Estimates for ideal, clean interfaces

P21/m Ta2Se3(10-1) on P6222 TaGe2(10-10); ML-estimated r2SCAN+rVV10; work of separation: 1.39 J m-2